Formula; Symmetry; Method; Largest atomic moment [μB]
C4 N4 Ni1 Pd1; Cmcm; ML-r2SCAN+rVV10; 1.52